## cubic ordered Mg0.75Hg0.25Se (P-43m, no. 215), lanthanum substituting for selenium, at the allowed chemical potentials that minimize its formation energy
ML-r²SCAN+rVV10 with HSE06 band edges results
remark: further charges may be stable
energy of defect formation with the Fermi level at the gap centre: 3.94 eV

## orthorhombic ZnAl6Ba3GeO15 (Cmcm, no. 63), native oxygen interstitial, at the allowed chemical potentials that minimize its formation energy
ML-r²SCAN with HSE06 band edges results
remark: further charges may be stable
energy of defect formation with the Fermi level at the gap centre: 2.16 eV

## monoclinic indium aluminum antimonide (InAl2Sb3) (Cc, no. 9), tellurium substituting for antimony, at the allowed chemical potentials that minimize its formation energy
ML-r²SCAN+rVV10 with HSE06 band edges results
remark: further charges may be stable
energy of defect formation with the Fermi level at the gap centre: 0.66 eV

## Cu2ZnGeTe4 (Pmn21), Zn vacancy, in the growth that favours it most
ML-r²SCAN with HSE06 band edges results
remark: further charges may be stable
energy of defect formation with the Fermi level at the gap centre: 0.47 eV